Calculated results with some random noise added

cubic indium(III) oxide, aluminum–carbon complex (Al$_{In}$–C$_{O}$)
functional: approximate HSE06
remark: Al_In–C_O(+6) may not be converged
transition level below conduction band (+6/+4): 1.06 eV

polar orthorhombic hafnia (Pca2$_1$, #29), strontium–strontium complex (Sr$_{Hf}$–Sr$_{Hf}$)
functional: approximate HSE06
transition level above valence band (0/-1): 0.7 eV

wurtzite GaN (P63mc), In on Ga's site next to Li on Ga's site
functional: approximate HSE06
transition level above valence band (0/-1): 0.47 eV

ordered Hf$_{0.5}$Zr$_{0.5}$O$_2$ (Pc, #7), carbon–scandium complex (C$_{O}$–Sc$_{Hf}$), alloy in an ordered configuration
functional: approximate HSE06
remark: the host may rearrange around C_O–Sc_Hf(+5); C_O–Sc_Hf(+5) may not be converged; the host may rearrange around C_O(+6); C_O(+6) may not be converged
binding energy (positive if they attract) (C_O(+6) + Sc_Hf(-1) → C_O–Sc_Hf(+5)): 0.96 eV

alpha-Al2O3 (R-3c), Ge on Al's site next to Zn on Al's site
functional: approximate HSE06
transition level below conduction band (0/-2): 1.65 eV